Q: What does ML-DFT (r2SCAN) give for SmZr4ZnN4 (#20)?
A: The mean linear thermal expansion at 300 K is 7.2 ppm/K.

Q: What does ML-r2SCAN, quasi-harmonic to first order give for Cs8Tl3AuF24 (#14)?
A: The mean linear thermal expansion at 300 K by r2SCAN is 28.9 10⁻⁶/K.

Task: estimate the ML-DFT (r2SCAN) result for LaSn4 (Ccce).
Answer: mean linear thermal expansion at 300 K 17.9 ppm/K

Q: What does ML-r2SCAN+U give for Gd2YInO7 (#8)?
A: The mean linear thermal expansion at 300 K is 6.9 ppm/K.